At the ML-r2SCAN meta-GGA level, the (211) surface of Cs₂MgCl₄ in Imma shows a surface energy of 0.18 J/m2.

At the ML-r2SCAN meta-GGA level, the (112̄1) surface of strontium disilicide (SrSi₂) in P6/mmm shows a surface energy of 0.44 J/m2.

According to ML-r2SCAN meta-GGA, the (111̄) surface of Rb₃FeO₃ in P2₁/c has a surface energy of 0.38 J/m2.

According to ML-r2SCAN meta-GGA, the (120) surface of MgZnTe₂ in Pna2₁ has a surface energy of 0.30 J/m2.

At the ML-r2SCAN+rVV10 level, the (100) surface of SnS2 in P21/c shows a surface energy of 0.14 J/m2.

According to ML-r2SCAN+rVV10, the (001) surface of CaZrN₂ in P4/nmm has a surface energy of 1.10 J/m2.

According to ML-r2SCAN meta-GGA, the (100) surface of Nd₃Pt₈Ni₃ in C2/m has a surface energy of 1.57 J/m2.

At the ML-r2SCAN meta-GGA level, the (311) surface of SrZnGeTe₄ in Ama2 shows a surface energy of 0.32 J/m2.